Approximate values from a learned model for materials that may not exist (not first-principles results):

hexagonal potassium thallium calcium bromide (K3Tl3CaBr8) (space group P63mc) | ML-r2SCAN+rVV10 shifted to the HSE06 gap | refractive index at 589 nm (across c): 1.91
monoclinic barium bismuth aluminum sulfide (BaBiAlS4) (space group P21/m) | ML-r²SCAN | r2SCAN gap without the coupling: 2.25 eV
monoclinic Ba3VSn3 intermetallic (space group C2/m) | ML-r²SCAN | resistivity times mean free path: 126 ×10⁻¹⁶ Ω m²
monoclinic Ca10Y5Co9Ag4 intermetallic (space group Pm) | ML-r²SCAN | largest spin moment within a sphere: 1.69 μB